Mg2As2O7 (magnesium pyroarsenate) [P-1] by ML-r2SCAN => electron density-of-states effective mass 0.4 m0
Sm6SO12 [R-3] by ML-r2SCAN => electron density-of-states effective mass 1.1 m0
K2Ca2US6 [C2/m] by ML-r2SCAN+rVV10 => electron density-of-states effective mass 27 m0
O8 P2 Si1 Sn1 [P21/c] by ML-r2SCAN => electron density-of-states effective mass 3 m0